Estimated by a model fitted to DFT

* 2H-MoS2 in P63/mmc, Ta on Mo's site next to Y on Mo's site: estimated hybrid DFT (HSE06) (remark: shallow levels aren't counted) transition level above valence band (-2/-3) 1.05 eV
* m-HfO₂, complex of a rhenium-for-hafnium substitution and a native oxygen interstitial (Re_Hf–Oᵢ): ML-hybrid DFT (HSE06) (remark: shallow levels aren't counted) transition level above valence band (-3/-4) 5.51 eV
* alpha-Al₂O₃ in R3̄c, complex of a lanthanum-for-aluminum substitution and an interstitial cobalt atom (La_Al–Coᵢ): ML-estimated hybrid DFT (HSE06) binding energy (positive if they attract) (between neutral defects) 0.45 eV
* 4H-SiC, complex of a chlorine-for-carbon substitution and a sulfur-for-carbon substitution (ClC–SC): ML-hybrid DFT (HSE06) binding energy (positive if they attract) (Cl_C(-1) + S_C(0) → Cl_C–S_C(-1)) 0.51 eV
* hexagonal La2O3 in P-3m1, B on La's site next to interstitial H: surrogate hybrid DFT (HSE06) binding energy (positive if they attract) (B_La(0) + H_i(-1) → B_La–H_i(-1)) 0.93 eV
* sphalerite (ZnS), complex of an arsenic-for-zinc substitution and an interstitial chromium atom (As_Zn–Crᵢ): estimated hybrid DFT (HSE06) (remark: shallow levels aren't counted) transition level above valence band (0/-1) 2.76 eV
* AlN, complex of a gallium-for-nitrogen substitution and an interstitial cobalt atom (Ga_N–Coᵢ): estimated hybrid DFT (HSE06) (remark: shallow levels aren't counted) transition level above valence band (+5/+4) 0.27 eV
* β-Si3N4 in P63/m, La on Si's site next to Si on N's site: surrogate hybrid DFT (HSE06) binding energy (positive if they attract) (La_Si(-1) + Si_N(-1) → La_Si–Si_N(-2)) -0.54 eV
* zinc-blende GaAs in F-43m, Mg on Ga's site next to P on As's site: surrogate hybrid DFT (HSE06) binding energy (positive if they attract) (Mg_Ga(-1) + P_As(0) → Mg_Ga–P_As(-1)) 0.19 eV
* MgO in Fm-3m, Ga on Mg's site next to Ge on Mg's site: estimated hybrid DFT (HSE06) binding energy (positive if they attract) (Ga_Mg(-1) + Ge_Mg(-2) → Ga_Mg–Ge_Mg(-3)) 0.24 eV
* In2O3 in Ia-3, Fe migration by the interstitial mechanism, bixbyite, charge +1: ML-estimated DFT (r2SCAN) migration barrier 0.62 eV
* rutile GeO₂, complex of an arsenic-for-oxygen substitution and a calcium-for-germanium substitution (AsO–CaGe): ML-hybrid DFT (HSE06) (remark: shallow levels aren't counted) transition level above valence band (+1/-1) 2.3 eV
* α-quartz SiO₂ in P3₂21, complex of a copper-for-silicon substitution and a selenium-for-oxygen substitution (CuSi–SeO): estimated hybrid DFT (HSE06) binding energy (positive if they attract) (Cu_Si(-2) + Se_O(0) → Cu_Si–Se_O(-2)) 1.79 eV
* ordered Hf₀.₅Zr₀.₅O₂ in Pc, complex of a lanthanum-for-hafnium substitution and an interstitial sodium atom (La_Hf–Naᵢ), ordered alloy: ML-hybrid DFT (HSE06) (remark: shallow levels aren't counted) transition level above valence band (+2/+1) 0.5 eV
* 2H-WSe₂ in P6₃/mmc, complex of an arsenic-for-selenium substitution and a boron-for-tungsten substitution (AsSe–BW): surrogate hybrid DFT (HSE06) binding energy (positive if they attract) (As_Se(0) + B_W(0) → As_Se–B_W(0)) 0.61 eV
* BN in F4̄3m, complex of a strontium-for-boron substitution and a native nitrogen interstitial (Sr_B–Nᵢ): estimated hybrid DFT (HSE06) binding energy (positive if they attract) (Fermi level at the conduction band's bottom) -0.08 eV
* β-Ga2O3 in C2/m, N on O's site next to interstitial C: ML-estimated hybrid DFT (HSE06) binding energy (positive if they attract) (between neutral defects) 2.13 eV
* Ir, diffusion of iridium-site beryllium via iridium vacancies: surrogate DFT (r2SCAN) migration barrier 1.79 eV
* zinc blende Si₀.₅Ge₀.₅, complex of a hafnium-for-silicon substitution and an antimony-for-germanium substitution (HfSi–SbGe), ordered alloy: surrogate hybrid DFT (HSE06) binding energy (positive if they attract) (Hf_Si(0) + Sb_Ge(+1) → Hf_Si–Sb_Ge(+1)) 0.16 eV
* Si, complex of an interstitial oxygen atom and an interstitial vanadium atom: ML-estimated hybrid DFT (HSE06) (remark: shallow levels aren't counted) transition level above valence band (+2/+1) 0.22 eV
* InP, complex of a boron-for-indium substitution and a vacancy on the indium sublattice (BIn–VIn): ML-predicted hybrid DFT (HSE06) (remark: shallow levels aren't counted) transition level below conduction band (0/-1) 0.77 eV
* BAs in F-43m, Mo migration by the interstitial mechanism, zinc-blende, charge 0: estimated DFT (r2SCAN) migration barrier 2.49 eV
* hafnon (HfSiO₄), complex of a scandium-for-silicon substitution and a zirconium-for-silicon substitution (ScSi–ZrSi): ML-hybrid DFT (HSE06) (remark: shallow levels aren't counted) transition level above valence band (0/-1) 0.91 eV
* TiO₂ in P4₂/mnm, Yᵢ diffusion, rutile, q = +3: ML-predicted hybrid DFT (HSE06) migration barrier 1.5 eV